{"formula": "Ta3V5Fe5Mo2", "sg": "#74", "xc": "ML-r2SCAN meta-GGA", "heat of formation [eV per atom]": -0.09}